Learned estimates of DFT results for materials that may not exist

| crystal | symmetry | case | theory | surface energy [J/m²] |
|---|---|---|---|---|
| Sc2O3 | Pnma | (101) surface plane | ML-r²SCAN+rVV10 | 1.41 |
| ZrIrB2 | Pnma | (011) surface | ML-r²SCAN | 2.54 |
| NbW6 | R-3m | (10-10) surface | ML-r²SCAN | 3.65 |
| GeTe2S6 | R3 | (11-20) surface plane | ML-r²SCAN+rVV10 | 0.29 |
| MgNiSi2 | Cmcm | (100) surface plane | ML-r²SCAN | 1.28 |
| W2VCaO6 | Pna21 | (120) surface plane | ML-r²SCAN | 1.56 |
| MnCoSi2 | P21 | (102) surface plane | ML-r²SCAN | 1.90 |
| CuSr7O8 | P3m1 | (10-10) surface plane | ML-r²SCAN | 0.85 |
| TlSb(AsO4)2 | P-3 | (01-11) surface plane | ML-r²SCAN | 0.50 |
| Hf2TiO6 | Pbcn | (100) surface plane | ML-r²SCAN | 1.46 |
| Ba2PdGa | R3m | (11-20) surface plane | ML-r²SCAN | 0.42 |
| LaSiN3 | P6/mmm | (0001) surface | ML-r²SCAN | 0.78 |
| LaPdAu4 | P-6m2 | (0001) surface | ML-r²SCAN | 1.07 |
| Ge2SiS6 | Ibam | (010) surface plane | ML-r²SCAN | 0.14 |
| GeVTe3 | P-1 | (001) surface plane | ML-r²SCAN+rVV10 | 0.16 |
| CaB3N4H | P21/c | (001) surface plane | ML-r²SCAN+rVV10 | 0.76 |
| CsLa(SO4)2 | P21/c | (001) surface plane | ML-r²SCAN | 0.26 |
| Ta2Sc3 | P4/nbm | (110) surface | ML-r²SCAN | 1.54 |
| HfSiS4 | I-4 | (001) surface plane | ML-r²SCAN+rVV10 | 0.22 |
| Sr(IO3)2 | I-4c2 | (110) surface | ML-r²SCAN | 0.37 |
| NaCa3Sc4Ti3Ta4NbO28 | P1 | (1-10) surface plane | ML-r²SCAN | 1.26 |
| Ca3Ga2Ge4O14 | C2 | (110) surface plane | ML-r²SCAN | 1.05 |
| Sb4OsPtAu2O16 | P21/m | (10-1) surface | ML-r²SCAN | 0.68 |
| Ca3S4O8 | P-1 | (201) surface plane | ML-r²SCAN | 0.37 |